These calculated values have been blurred a little, so none is exact

Within approximate HSE06 hybrid DFT, diffusion of O-site F via O vacancies in rhombohedral lithium metatantalate (q=+3) (remark: The guest and the vacancy have formal charges of one sign, so they may repel, and be kept together only by the definition) is found to have a 3D migration energy barrier Em of 0.95 eV. Coᵢ diffusion in cadmium(II) telluride (q=+2, unpaired electrons: 3) was studied in approximate r2SCAN meta-GGA, where its 3D migration energy barrier Em equals 0.17 eV. Znᵢ diffusion in orthorhombic yttrium(III) fluoride (q=+2) was studied in approximate r2SCAN meta-GGA, where its migration barrier along [0 1 0] equals 0.79 eV. Within approximate HSE06 hybrid DFT, He migration by the interstitial mechanism in InP in F-43m (zinc-blende, charge 0) is found to have a 3D migration energy barrier Em of 0.55 eV. Clᵢ diffusion in gallium monoarsenide (q=-1) was studied in approximate r2SCAN meta-GGA, where its 3D migration energy barrier Em equals 1.05 eV. Within approximate r2SCAN meta-GGA, Znᵢ diffusion in bulk 2H-tungsten(IV) selenide (q=+2) is found to have an energy barrier for migration within the (0 0 1) plane of 0.31 eV. Within approximate HSE06 hybrid DFT, diffusion of La-site Al via La vacancies in hexagonal lanthanum(III) oxide (q=-3) (remark: The lowest form's or the saddle's largest moves, in the smaller cell and then in HSE06, add up to over 0.8 Å, so HSE06's value is less sure) is found to have an energy barrier for migration within the (0 0 1) plane of 1.35 eV. Fᵢ diffusion in rhombohedral lanthanum aluminum oxide (q=-1) was studied in approximate HSE06 hybrid DFT, where its 3D migration energy barrier Em equals 1.19 eV. Within approximate r2SCAN meta-GGA, Cᵢ diffusion in monoclinic hafnium dioxide (q=+4) is found to have a migration barrier along [0 0 1] of 0.95 eV.